| Crystal | Method | Remark | Ideal work of separation [J m-2] |
|---|---|---|---|
| cubic thulium nitride (100) on orthorhombic dicalcium silicide (100) | ML-r2SCAN+rVV10 | this method failed a lab check | 0.88 |
| Pnma Ni2Si(100) on P6/mmm TaB2(0001) | ML-r2SCAN+rVV10 | this method failed a lab check | 4.85 |
| cubic cobalt disilicide (111) on trigonal platinum diselenide (0001) | ML-r2SCAN+rVV10 | this method failed a lab check | 0.77 |
| tetragonal titanium diantimonide (101) on tetragonal barium titanate (100) | ML-r2SCAN+rVV10 | this method failed a lab check | 1.18 |
| tetragonal bismuth oxyselenide (101) on cubic indium phosphide (111)B | ML-r2SCAN+rVV10 | this method failed a lab check | 0.80 |
| orthorhombic zinc germanium nitride (010) on orthorhombic palladium monogermanide (011) | ML-r2SCAN+rVV10 | this method failed a lab check | 1.77 |
| cubic LuPd(110) on cubic aluminum arsenide (110) | ML-r2SCAN+rVV10 | this method failed a lab check | 1.80 |
| rhombohedral ZnPtF<sub>6</sub>(01-12) on rhombohedral germanium telluride (11-20) | ML-r2SCAN+rVV10 | this method failed a lab check | 0.48 |
| cubic carbon(100) on tetragonal bismuth oxybromide (001) | ML-r2SCAN+rVV10 | this method failed a lab check | 0.27 |
| cubic sodium oxide (110) on orthorhombic copper antimony disulfide (001) | ML-r2SCAN+rVV10 | this method failed a lab check | 0.98 |
| P4/mmm TiAl(101) on Pnma SrH2(100) | ML-r2SCAN+rVV10 | this method failed a lab check | 1.57 |
| tetragonal tin(110) on orthorhombic bismuth indate (010), lattice match 3 | ML-r2SCAN+rVV10 | this method failed a lab check | 1.10 |
| orthorhombic Sr<sub>3</sub>P<sub>4</sub>(010) on cubic zirconium nitride (100) | ML-r2SCAN+rVV10 | this method failed a lab check | 0.98 |
| tetragonal iron platinum (101) on cubic potassium auride oxide (110) | ML-r2SCAN+rVV10 | this method failed a lab check | 0.72 |
| hexagonal cobalt(0001) on orthorhombic copper monotelluride (001) | ML-r2SCAN+rVV10 | this method failed a lab check | 1.27 |
| cubic rubidium auride (110) on cubic barium magnesium tungstate (100) | ML-r2SCAN+rVV10 | this method failed a lab check | 0.88 |
| hexagonal dysprosium(0001) on cubic SiGe(110) | ML-r2SCAN+rVV10 | this method failed a lab check | 3.07 |
| rhombohedral rhodium trifluoride (10-14) on tetragonal yttrium disilicide (001) | ML-r2SCAN+rVV10 | this method failed a lab check | 3.85 |
| tetragonal lanthanum fluorosulfide (101) on tetragonal Cu<sub>2</sub>ZnGeTe<sub>4</sub>(001) | ML-r2SCAN+rVV10 | this method failed a lab check | 0.75 |
| orthorhombic ditungsten carbide (010) on rhombohedral Ti<sub>8</sub>C<sub>5</sub>(0001) | ML-r2SCAN+rVV10 | this method failed a lab check | 5.57 |
| orthorhombic strontium yttrium oxide (100) on tetragonal zirconia(101) | ML-r2SCAN+rVV10 | this method failed a lab check | 1.06 |
| Fm-3m CaF2(111) on Cm AlGa3N4(010) [wurtzite (11-20)] | ML-r2SCAN+rVV10 | this method failed a lab check | 0.99 |
| tetragonal strontium tungstate (001) on cubic copper(110), lattice match 3 | ML-r2SCAN+rVV10 | this method failed a lab check | 0.94 |
| tetragonal copper gallium sulfide (101) on cubic gallium phosphide (110) | ML-r2SCAN+rVV10 | this method failed a lab check | 0.90 |
| orthorhombic LaRh(010) on tetragonal calcium tungstate (112) | ML-r2SCAN+rVV10 | this method failed a lab check | 0.97 |
| cubic Co<sub>2</sub>MnGa(111) on cubic carbon(111) | ML-r2SCAN+rVV10 | this method failed a lab check | 5.57 |
| orthorhombic AuSn<sub>4</sub>(010) on hexagonal molybdenum diselenide (0001) | ML-r2SCAN+rVV10 | this method failed a lab check | 0.36 |
| tetragonal HfSiS(001) on tetragonal copper aluminum ditelluride (110) | ML-r2SCAN+rVV10 | this method failed a lab check | 0.25 |
| C2/m MgMoO4(010) on P63/mmc BaNiO3(10-10) | ML-r2SCAN+rVV10 | this method failed a lab check | 0.69 |
| tantalum nitride (10-10) (P-62m) on orthorhombic cesium sulfide (100) | ML-r2SCAN+rVV10 | this method failed a lab check | 1.11 |
| orthorhombic dimolybdenum carbide (101) on tetragonal CaGeN<sub>2</sub>(110) | ML-r2SCAN+rVV10 | this method failed a lab check | 2.90 |
| orthorhombic calcium bromide (010) on rhombohedral copper indium oxide (01-12) | ML-r2SCAN+rVV10 | this method failed a lab check | 0.60 |